Machine-learning estimates, not calculations

compound; space group; system; method; result
h-BN; P63/mmc; vacancy of N next to interstitial Co; ML-predicted HSE06; binding energy (positive if they attract) (v_N(-1) + Co_i(0) → v_N–Co_i(-1)) 3.16 eV
α-SnO; P4/nmm; Li(i)-Fe(Sn) pair; surrogate HSE06; binding energy (positive if they attract) (Fe_Sn(+1) + Li_i(+1) → Fe_Sn–Li_i(+2)) -0.14 eV
A-type La2O3; -; N(i)-H(i) pair; ML-HSE06; binding energy (positive if they attract) (Fermi level at the conduction band's bottom) 0.17 eV
C; Fd-3m; interstitial H next to interstitial Li; surrogate HSE06; binding energy (positive if they attract) (H_i(0) + Li_i(+1) → H_i–Li_i(+1)) 1.02 eV
4H-SiC; P63mc; Ti on Si's site next to interstitial Ni; ML-estimated HSE06; binding energy (positive if they attract) (Ti_Si(0) + Ni_i(-1) → Ti_Si–Ni_i(-1)) 0.8 eV
HfZrO4; Pc; Sr on Hf's site next to interstitial Co, an ordered alloy; ML-estimated HSE06; binding energy (positive if they attract) (Fermi level at the conduction band's bottom) 0.17 eV
wurtzite OZn; -; Zn-site Sr paired with Zn-site B; ML-HSE06; binding energy (positive if they attract) (between neutral defects) 0.42 eV
HfO2; Pca21; Ta(Hf)-S(O) pair; estimated HSE06; binding energy (positive if they attract) (S_O(0) + Ta_Hf(-4) → S_O–Ta_Hf(-4)) 1.04 eV
alpha-quartz SiO2; P3221; Sn on Si's site next to a vacancy of O; ML-estimated HSE06; binding energy (positive if they attract) (Sn_Si(0) + v_O(0) → Sn_Si–v_O(0)) 1.89 eV
GaN; -; N(i)-Ga(i) pair; ML-predicted HSE06; binding energy (positive if they attract) (between neutral defects) 3.03 eV
AlN; -; V(N)-W(Al) pair; ML-predicted HSE06; binding energy (positive if they attract) (W_Al(-1) + v_N(-1) → W_Al–v_N(-2)) 3.34 eV
Si; -; interstitial vanadium paired with a substitutional S impurity; surrogate HSE06; binding energy (positive if they attract) (between neutral defects) 1.65 eV
monoclinic ZrO2; -; V(O)-Ni(Zr) pair; ML-predicted HSE06; binding energy (positive if they attract) (Ni_Zr(-1) + v_O(+2) → Ni_Zr–v_O(+1)) 1.32 eV
AlAs; -; Nb(Al)-N(As) pair; estimated HSE06; binding energy (positive if they attract) (N_As(0) + Nb_Al(+2) → N_As–Nb_Al(+2)) 0 eV
InGaZnO4; P2/m; F on O's site next to Mn on In's site, an ordered alloy; ML-estimated HSE06; binding energy (positive if they attract) (between neutral defects) 0.14 eV
cubic Y2O3; -; N(O)-Ga(Y) pair; ML-predicted HSE06; binding energy (positive if they attract) (Ga_Y(-2) + N_O(-1) → Ga_Y–N_O(-3)) -0.17 eV